Machine-learning estimates, not calculations

Al2O3 in C2/m, migration of interstitial Cr, θ-phase, charge +2 | surrogate r2SCAN | migration barrier: 0.72 eV
HfO2 in Pca21, Ni_Hf-Hf_i pair | ML-HSE06 | binding energy (positive if they attract) (Ni_Hf(-3) + Hf_i(0) → Ni_Hf–Hf_i(-3)): 1.69 eV
monoclinic ZrO2 in P21/c, nearest-neighbor pair of substitutional W on the Zr sublattice and Cd substituting for Zr | ML-predicted HSE06 | complex binding energy for total charge -2: 0.18 eV
cubic diamond (C), P_C-Zn_C pair | surrogate HSE06 | binding energy (positive if they attract) (Fermi level at the valence band's top): 0.33 eV
SiC, diffusing Ti interstitials in the +2 charge state, 3C | ML-estimated HSE06 | migration enthalpy: 2.51 eV
β-Ga2O3, Na substituting for Ga with interstitial Be as its nearest neighbour | ML-HSE06 | charge-neutral pair binding energy: 8.01 eV
alpha-Ge, H_i-N_i complex | ML-predicted HSE06 | binding energy for E_F pinned at the valence band's top: 1.43 eV
c-Si, substitutional Pt on the Si site in the first coordination shell of Pd substituting for Si | ML-HSE06 | neutral binding energy: 1.22 eV
InP, interstitial vanadium diffusion, q = +2 | ML-predicted r²SCAN | migration barrier: 1.38 eV
wurtzite ZnO in P63mc, substitutional Hf on the Zn site directly beside a single Ti atom replacing Zn | ML-estimated HSE06 | reaction energy gain for Hf_Zn(+2) + Ti_Zn(+2) → Hf_Zn–Ti_Zn(+4): -1.65 eV
quartz-type GeO2, O vacancy in the first coordination shell of one Sc atom in place of a host Ge atom | ML-predicted HSE06 | binding energy (positive if they attract) (Sc_Ge(-1) + v_O(+2) → Sc_Ge–v_O(+1)): 2.17 eV
rock-salt MgO, vacancy of Mg next to interstitial Co | surrogate HSE06 | binding energy (positive if they attract) (Fermi level at the valence band's top): 2.37 eV